Sr3YBi4Pd2 [Cmm2] was studied in ML-r²SCAN+rVV10, where its rigidity modulus equals 21.8 GPa.
a ScSe (100) contact to BaO2 (001) was studied in ML-r²SCAN+rVV10 with HSE06 band edges (remark: this method failed a lab check), where its E_c − E_F at the interface equals 1.40 eV.
CrScTe4 [No. 10] was studied in ML-r²SCAN+rVV10, where its formation energy equals -0.75 eV atom⁻¹.
Within ML-r²SCAN+rVV10 on a learned potential's paths, Y vacancy hopping in YCo3O6 [No. 63] (ion charge: 3, path: the easiest) is found to have a migration energy of 2.54 eV.
Al (111) bonded to ZrN (110) was studied in ML-r²SCAN+rVV10 (remark: this method failed a lab check), where its interfacial work of separation equals 2.74 J/m².
Within ML-HSE06 hybrid DFT, a (10-11)-oriented W3Se2S4 surface [No. 187] (from the bulk band edges) is found to have an E_vac − E_VBM of 5.26 eV.
amorphous Ge13Al35Te52 was studied in ML-r²SCAN+rVV10 (remark: a learned potential made the glass), where its formation energy equals -0.28 eV atom⁻¹.
Within ML-r²SCAN+rVV10, the neutral O vacancy (VO) in Na2LiBiO4 [No. 136] (O-rich limit) is found to have a defect formation energy of 1.66 eV.
Mo (110) bonded to YF3 (010) was studied in ML-r²SCAN+rVV10 (remark: this method failed a lab check), where its interfacial work of separation equals 0.61 J/m².
Dy2TiAlTc3Rh2 [No. 187] was studied in ML-r2SCAN meta-GGA, where its bulk modulus B equals 167 GPa.
Fm-3m Ag(100) on P21/c TaON(11-1) was studied in ML-r²SCAN+rVV10 (remark: this method failed a lab check), where its interfacial work of separation equals 0.95 J/m².
Within ML-r²SCAN+rVV10 with HSE06 band edges, R-3m BaSiF6(10-10) on I4/mmm Sr4As2O(001) is found to have a valence-band offset (BaSiF6 minus Sr4As2O) of -6.69 eV.